Surrogate-model predictions

Nb$_{2}$Se(100)/Nb$_{2}$GaC(10$\bar{1}$0) / surrogate r²SCAN+rVV10 / work of separation W$_{sep}$: 1.83 J/m^2